# ML estimates

When Ba2 Pb1 Te3 in Immm is calculated with ML-r2SCAN+rVV10, the effective hole mass is 0.71 m_0. When a F-on-O antisite in indium oxyfluoride (InOF) in R3̄ is calculated with ML-HSE06 (remark: further charges may be stable), the trap level Et − Ev (+/0) is 3.26 eV. We ran ML-HSE06 on Cu1 Hf1 O4 Ta1 in Imma and found that its estimated band gap is 0.82 eV. When Te-Ga-Sb-Se glass (27 at.% Ga, 11 at.% Sb and 4 at.% Se, balance Te) is calculated with ML-r2SCAN+D3 (remark: a learned potential made the glass), the formation energy is -0.20 eV atom⁻¹. We ran ML-r2SCAN+rVV10 on C₄H₁₂N₁₄O₂ in P2₁/c and found that its estimated band gap is 3.59 eV. We ran ML-DD-r2SCANH with spin-orbit coupling on Ba2 Hf1 O6 Sn1 in P4/mmm and found that its estimated band gap is 4.88 eV. We ran ML-r2SCAN on the Ta–Mo exchange defect in Mn2 Mo1 Ta3 in P4/mmm (charge: 0) and found that its E_f (close antisite pair) is 0.12 eV. We ran ML-r2SCAN+rVV10 with HSE06 band edges on Fe substituting for In in ordered In₀.₅Al₀.₅As in R3m (remark: further charges may be stable) and found that its trap level Et − Ev (0/−) is 0.75 eV. We ran ML-r2SCAN+rVV10 with HSE06 band edges on In on Se's site in Sr2HgSe3 in Cmcm (remark: further charges may be stable) and found that its trap level Et − Ev (+/0) is 1.41 eV. When Zr-Ta-O glass (cation ratio Zr:Ta = 66:34) is calculated with ML-r2SCAN with HSE06's shift (remark: a learned potential made the glass; this method failed a lab check), the estimated Tauc gap is 4.84 eV. We ran ML-r2SCAN+rVV10 on amorphous P oxynitride with 5% N (remark: a learned potential made the glass) and found that its Young's modulus is 58 GPa. We ran ML-r2SCAN with HSE06 band edges on a Nb-on-Y antisite in yttrium niobate (YNbO₄) in I4₁/a (remark: further charges may be stable) and found that its trap level Et − Ev (0/−) is 4.89 eV. We ran ML-r2SCAN+rVV10 with HSE06 band edges on the orthorhombic Ca₂Si(001)/orthorhombic CaSO₄(010) heterojunction and found that its valence band offset of Ca₂Si with respect to CaSO₄ is 5.95 eV. When Hf12Mg2ScSi9 in P-6 is calculated with ML-r2SCAN, the electron-phonon resistivity at 300 K is 62 μΩ-cm. We ran ML-HSE06 on Ba2 O6 Po1 Ti1 in R3m and found that its εs is 55.9. When Ga substituting for In in ordered In₀.₅Al₀.₅Sb in R3m is calculated with ML-HSE06 (remark: further charges may be stable), the trap level Et − Ev (0/−) is 1.25 eV. We ran ML-r2SCAN+rVV10 on Pd2AlTe6 in C2/m and found that its ωp is 2.97 eV. When the Al1 Cu1 N2 Ti4(112̄0) surface in P6̄m2 is calculated with ML-LDA, the surface formation energy is 2.28 J m-2. When the Mo5 Pa3 Rh2(105) surface in P4/mmm is calculated with ML-r2SCAN, the work function Φ is 3.84 eV. We ran ML-r2SCAN+rVV10 with HSE06 band edges on the orthorhombic BeAl₂O₄(100)/cubic Si(100) heterojunction and found that its valence band offset of BeAl₂O₄ with respect to Si is -3.75 eV. We ran ML-r2SCAN, quasi-harmonic to first order on Co1 Sb2 Zr5 in Pbam and found that its direction-averaged linear expansion coefficient αL(300 K) computed with the r2SCAN functional is 9.0 ×10⁻⁶ K⁻¹. When Cs2Li3Se2Cl13 in P-1 is calculated with ML-HSE06, the estimated band gap is 3.65 eV. We ran ML-r2SCAN on Hf7 N10 Ti1 Tm1 in P4₂/mnm and found that its ωp is 5.22 eV. When B-Si-Y-O glass (cation ratio B:Si:Y = 46:30:24) is calculated with ML-r2SCAN+rVV10 (remark: a learned potential made the glass), the density is 3.04 g/cm3.